Surrogate-model predictions

formula, space group, case, theory, remark, result
GaN, -, manganese atom occupying a gallium lattice site next to a titanium atom occupying a gallium lattice site (MnGa–TiGa), surrogate HSE06 hybrid DFT, shallow levels aren't counted, transition level ε(2+/1+) measured from the VBM 0.38 eV
GaInO4Zn, P2/m, "tin atom occupying a zinc lattice site next to a tantalum atom occupying a gallium lattice site (SnZn–TaGa), alloy with ordered site occupancy", estimated HSE06 hybrid DFT, shallow levels aren't counted, transition level ε(4+/3+) measured from the VBM 2.5 eV
monoclinic O2Zr, -, iodine atom occupying an oxygen lattice site next to a potassium interstitial defect (I_O–K_i), ML-HSE06 hybrid DFT, shallow levels aren't counted, transition level ε(2+/0) measured from the VBM 4.53 eV
zircon-type O4SiZr, -, fluorine atom occupying an oxygen lattice site next to a chromium interstitial defect (F_O–Cr_i), ML-estimated HSE06 hybrid DFT, shallow levels aren't counted, transition level ε(3+/2+) measured from the VBM 2.66 eV
diamond cubic Si, Fd-3m, As on Si's site next to interstitial Cr, ML-predicted HSE06 hybrid DFT, shallow levels aren't counted, transition level ε(1+/0) measured from the VBM 1.1 eV
hexagonal BN, -, silicon atom occupying a nitrogen lattice site next to a lithium interstitial defect (Si_N–Li_i), surrogate HSE06 hybrid DFT, shallow levels aren't counted, transition level ε(1+/0) measured from the VBM 1.63 eV
zinc-blende Si0.5Ge0.5, F-43m, "chromium atom occupying a silicon lattice site next to a phosphorus atom occupying a germanium lattice site (CrSi–PGe), alloy with ordered site occupancy", ML-predicted HSE06 hybrid DFT, shallow levels aren't counted, transition level ε(1+/0) measured from the VBM 0.51 eV
monoclinic HfO2, -, bromine atom occupying an oxygen lattice site next to an oxygen interstitial (Br_O–O_i), ML-HSE06 hybrid DFT, shallow levels aren't counted, transition level ε(1−/3−) measured from the VBM 5.55 eV
4H-CSi, P6_3mc, magnesium atom occupying a silicon lattice site next to a selenium atom occupying a silicon lattice site (MgSi–SeSi), ML-estimated HSE06 hybrid DFT, shallow levels aren't counted, transition level ε(1−/2−) measured from the VBM 2.95 eV
GaP, -, niobium atom occupying a gallium lattice site next to a tin atom occupying a gallium lattice site (NbGa–SnGa), ML-HSE06 hybrid DFT, shallow levels aren't counted, transition level ε(3+/2+) measured from the VBM 0.24 eV
cubic O3Y2, -, beryllium atom occupying an yttrium lattice site next to an iron atom occupying an yttrium lattice site (BeY–FeY), ML-HSE06 hybrid DFT, shallow levels aren't counted, acceptor ionization energy (0/1−) 1.61 eV
MgO, -, boron atom occupying a magnesium lattice site next to a lithium interstitial defect (B_Mg–Li_i), estimated HSE06 hybrid DFT, shallow levels aren't counted, transition level ε(2+/1+) measured from the VBM 5.2 eV
rhombohedral LaAlO3, R-3c, Ga on La's site next to Hf on Al's site, ML-HSE06 hybrid DFT, shallow levels aren't counted, transition level ε(2+/1+) measured from the VBM 0.11 eV
beta-Ga2O3, -, niobium atom occupying a gallium lattice site next to a sulfur atom occupying an oxygen lattice site (NbGa–SO), estimated HSE06 hybrid DFT, shallow levels aren't counted, transition level ε(2+/1+) measured from the VBM 2.71 eV
wurtzite AlN, P63mc, Be on Al's site next to La on Al's site, surrogate HSE06 hybrid DFT, shallow levels aren't counted, transition level ε(1+/0) measured from the VBM 0.64 eV
2H-Se2W, P6_3/mmc, molybdenum atom occupying a tungsten lattice site next to a sodium atom occupying a tungsten lattice site (MoW–NaW), ML-predicted HSE06 hybrid DFT, shallow levels aren't counted, transition level ε(3−/4−) measured from the VBM 1.38 eV